At the ML-r2SCAN meta-GGA level, ErRhSn (space group P-62m, no. 189) shows an interband part of Im ε(ω) at a photon energy of 0.75 eV of 22.9.

At the ML-r2SCAN meta-GGA level, Ac3YbTa2O9 (space group P-3m1, no. 164) shows an interband part of Im ε(ω) at a photon energy of 0.75 eV of 7.8.

According to ML-r2SCAN meta-GGA, TaRu4Al3 (space group P4/mmm, no. 123) has an interband part of Im ε(ω) at a photon energy of 0.75 eV of 16.5.

At the ML-r2SCAN meta-GGA level, Eu2Re3MoPb (space group I-43m, no. 217) shows an interband part of Im ε(ω) at a photon energy of 0.75 eV of 43.6.

At the ML-r2SCAN meta-GGA level, AgIn5O8 (space group F-43m, no. 216) shows an interband part of Im ε(ω) at a photon energy of 0.75 eV of 0.91.

At the ML-r2SCAN meta-GGA level, ZrSc2Ta4In3Au (space group P4/mmm) shows an interband part of Im ε(ω) at a photon energy of 0.75 eV of 40.9.

According to ML-r2SCAN meta-GGA, Mn6RuIr (space group P4/m, no. 83) has an interband part of Im ε(ω) at a photon energy of 0.75 eV of 35.2.

According to ML-r2SCAN meta-GGA, PdPt9Ga2 (space group P4/mmm, no. 123) has an interband part of Im ε(ω) at a photon energy of 0.75 eV of 75.

At the ML-r2SCAN meta-GGA level, Yb2PdGe6 (space group Amm2, no. 38) shows an interband part of Im ε(ω) at a photon energy of 0.75 eV of 65.

According to ML-r2SCAN meta-GGA, PtCu4Zn5 (space group P4/mmm, no. 123) has an interband part of Im ε(ω) at a photon energy of 0.75 eV of 43.4.

According to ML-r2SCAN meta-GGA, Y4SrPd5 (space group P4/mmm, no. 123) has an interband part of Im ε(ω) at a photon energy of 0.75 eV of 16.6.

At the ML-r2SCAN meta-GGA level, CaAuGa (space group P4mm) shows an interband part of Im ε(ω) at a photon energy of 0.75 eV of 32.6.